| crystal | space group | theory | effective hole mass [mₑ] |
|---|---|---|---|
| BaMnF4 | I4/mcm | ML-r2SCAN+U | 16.4 |